Task: estimate the ML-r²SCAN+rVV10 with HSE06 band edges result for Mn on Y's site in Y2Se3 (Fddd) (in the growth that favours it most) (remark: further charges may be stable).
Answer: formation energy with Fermi level at valence band top (charge 0) 0.69 eV

Q: What does ML-r²SCAN+rVV10 with HSE06 band edges give for interstitial H in BiCuS2 (Pnma) (in the growth that favours it most) (remark: further charges may be stable)?
A: The formation energy with Fermi level at valence band top (charge 0) is 1.82 eV.

Task: estimate the ML-r²SCAN+rVV10 with HSE06 band edges result for In on Cd's site in HgCd3S4 (P-43m) (in the growth that favours it most) (remark: further charges may be stable).
Answer: formation energy with Fermi level at valence band top (charge 0) 0.45 eV

Q: What does ML-r²SCAN with HSE06 band edges give for Cl on the Se site in sulvanite-type VCu3Se4 (in the growth environment that most promotes this defect) (remark: further charges may be stable)?
A: The formation energy with Fermi level at valence band top (charge 0) is 1.07 eV.

Task: estimate the ML-r²SCAN+rVV10 with HSE06 band edges result for Br on Se's site in Zn2TeSe (I-42d) (in the growth that favours it most) (remark: further charges may be stable).
Answer: formation energy with Fermi level at valence band top (charge 0) 1.61 eV

Task: estimate the ML-r²SCAN with HSE06 band edges result for H at an interstitial site in HfOS (P2_13) (in the growth environment that most promotes this defect) (remark: further charges may be stable).
Answer: formation energy with Fermi level at valence band top (charge 0) 3.24 eV

Q: What does ML-r²SCAN with HSE06 band edges give for Ge on Al's site in AlN (P42/mnm) (in the growth that favours it most) (remark: further charges may be stable)?
A: The formation energy with Fermi level at valence band top (charge 0) is 2.75 eV.

Q: What does ML-r²SCAN with HSE06 band edges give for As on the Sb site in Na3SbO3 (I-43m) (in the growth environment that most promotes this defect) (remark: further charges may be stable)?
A: The formation energy with Fermi level at valence band top (charge 0) is 0.37 eV.

Task: estimate the ML-r²SCAN+rVV10 with HSE06 band edges result for Mg on the In site in InCuGeSe4 (I-4) (in the growth environment that most promotes this defect) (remark: further charges may be stable).
Answer: formation energy with Fermi level at valence band top (charge 0) 1.11 eV

Q: What does ML-r²SCAN+rVV10 with HSE06 band edges give for S on Tb's site in Tb2MgS4 (Pca21) (in the growth that favours it most) (remark: further charges may be stable)?
A: The formation energy with Fermi level at valence band top (charge 0) is 2.20 eV.

Task: estimate the ML-r²SCAN with HSE06 band edges result for Gd on the Bi site in BiCa3N (Pm-3m) (in the growth environment that most promotes this defect) (remark: further charges may be stable).
Answer: formation energy with Fermi level at valence band top (charge 0) 2.22 eV

Q: What does ML-r²SCAN with HSE06 band edges give for a S-site vacancy in Rb3BS3 (Pnma) (in the growth environment that most promotes this defect) (remark: further charges may be stable)?
A: The formation energy with Fermi level at valence band top (charge 0) is 2.19 eV.

Q: What does ML-r²SCAN with HSE06 band edges give for a Bi-site vacancy in MnBi6Se10 (R-3m) (in the growth environment that most promotes this defect) (remark: further charges may be stable)?
A: The formation energy with Fermi level at valence band top (charge 0) is 1.61 eV.

Task: estimate the ML-r²SCAN with HSE06 band edges result for Cl on S's site in CsCa4(BS3)3 (Ama2) (in the growth that favours it most) (remark: further charges may be stable).
Answer: formation energy with Fermi level at valence band top (charge 0) 2.24 eV

Q: What does ML-r²SCAN+rVV10 with HSE06 band edges give for interstitial H in PbZn26S27 (F-43m) (in the growth that favours it most) (remark: further charges may be stable)?
A: The formation energy with Fermi level at valence band top (charge 0) is 2.54 eV.

Task: estimate the ML-r²SCAN with HSE06 band edges result for a Te-site vacancy in Al2Ag2TeSe3 (C2) (in the growth environment that most promotes this defect) (remark: further charges may be stable).
Answer: formation energy with Fermi level at valence band top (charge 0) 2.34 eV